{"compound": "Cu3AgCa3", "space_group": "C2/m, monoclinic", "method": "ML-r2SCAN meta-GGA", "electrical resistivity at 300 K [μΩ·cm]": 14}
{"compound": "Mo7Sn3Ra3C11", "space_group": "P6/mmm, hexagonal", "method": "ML-r2SCAN meta-GGA", "shear modulus [GPa]": 61}
{"compound": "Sr2Cr3N5", "space_group": "P63/mmc", "method": "ML-r2SCAN meta-GGA", "shear modulus [GPa]": 90}
{"compound": "CaGeN2", "space_group": "Pbca, orthorhombic", "system": "Li at the Ca position (LiCa)", "method": "an ML model of the study of a defect (r²SCAN, against HSE06's band edges, with one trapped carrier's self-interaction removed)", "remark": "further charges may be stable", "E_form (mid-gap Fermi level, growth conditions favoring the defect) [eV]": 0.5}
{"compound": "F-43m CdTe(110) grown on I4/mmm Ca4Sb2O(001)", "method": "ML-r²SCAN+rVV10 with HSE06 band edges", "VBM of CdTe relative to Ca4Sb2O [eV]": -0.6}
{"compound": "I23 Bi12GeO20(100) with a Cmcm HfGe2(021) overlayer", "method": "ML-r²SCAN+rVV10", "remark": "this method failed a lab check", "work of separation per unit area [J/m²]": 1.3}
{"compound": "Fr6Cs9Hf5Sc15Se40", "space_group": "R-3m", "method": "ML-r²SCAN+rVV10", "electron band mass [m_e]": 0.8}
{"compound": "InP(110)–Pt3In interface", "method": "ML-r²SCAN with HSE06 band edges", "remark": "this method failed a lab check", "electron injection barrier [eV]": 0.4}
{"compound": "C7H9Cl3GaN", "space_group": "P-1, triclinic", "method": "ML-r²SCAN+rVV10", "formation energy per atom [eV/atom]": -0.3}
{"compound": "Nb3Ba/a-ZrO2", "method": "ML-r2SCAN meta-GGA", "remark": "a learned potential made the glass", "rigid work of separation [J/m²]": 2.4}
{"compound": "Pt2BiLiO4 (001) surface", "space_group": "P4/nmm, tetragonal", "method": "ML-r2SCAN meta-GGA", "surface energy per unit area [J/m²]": 0.7}
{"compound": "Fm-3m CaS(100) with a Fm-3m Cs2TeCl6(100) overlayer", "method": "ML-r²SCAN+rVV10", "remark": "this method failed a lab check", "work of separation per unit area [J/m²]": 0.2}